Neural-network predictions for possibly hypothetical materials (not first-principles results).

TeS [P42/m] by ML-r2SCAN => conduction-band effective mass 0.57 m₀